Output of a DFT surrogate (not first-principles results).

LiCa$_{2}$AlAs$_{2}$S in P$\bar{1}$, No. 2 by ML-GW (G0W0 from r2SCAN) => estimated band-gap energy 2.52 eV